Machine-learning estimates, not calculations

Cd(0001) on Ti2N(111) (anti-rutile structure); surrogate r2SCAN+rVV10 (remark: this method has passed no lab check, and failed one on pairs that react); work of interfacial separation per unit area: 1.71 J/m^2